Values estimated by a neural network for possibly hypothetical materials.

tetragonal VNi3(112) on orthorhombic GeSe(100) by ML-r2SCAN+rVV10 with HSE06 band edges (remark: this method failed a lab check) => electron Schottky barrier 0.35 eV